Ba4Hf3O10 (space group I4/mmm) by ML-r²SCAN+rVV10 -> predicted band gap E_g 4.21 eV
Zr6MoZn (space group I4/mmm) by ML-r2SCAN -> predicted band gap E_g 0.00 eV
Ra6Fe4Ag10F35 (space group Cm) by ML-r²SCAN+U -> predicted band gap E_g 1.10 eV
AcDy2BO6 (space group Pmmm) by ML-r2SCAN (remark: 4f levels left out) -> predicted band gap E_g 4.22 eV
Zr3Cu2Pd3 (space group Cmcm) by ML-r2SCAN -> predicted band gap E_g 0.00 eV
SrGdBi (space group I4/mmm) by ML-r2SCAN -> predicted band gap E_g 0.00 eV
HoNiGe2 (space group Cmcm) by ML-r2SCAN (remark: 4f levels left out) -> predicted band gap E_g 0.00 eV
SrCa3Te4 (space group Pm-3m) by ML-r2SCAN -> predicted band gap E_g 2.00 eV
Pu3Sn3Ge2B12 (space group P63/mmc) by ML-r2SCAN -> predicted band gap E_g 0.00 eV
Li11Ba (space group I41/amd) by ML-r2SCAN -> predicted band gap E_g 0.00 eV
Ru4SiS2 (space group I4/mcm) by ML-r2SCAN -> predicted band gap E_g 0.00 eV
C3H13CaO11P (space group P21) by ML-r²SCAN+rVV10 -> predicted band gap E_g 5.60 eV
Ca2Si5N8 (space group Pmn21) by ML-r²SCANh -> predicted band gap E_g 4.59 eV
Sr8CuSn7O24 (space group Pnc2) by ML-r2SCAN -> predicted band gap E_g 0.09 eV
Ti2Bi2N (space group R-3m) by ML-r2SCAN -> predicted band gap E_g 0.00 eV
ZnPdGe2O7 (space group Cmcm) by ML-r²SCAN+rVV10 -> predicted band gap E_g 1.19 eV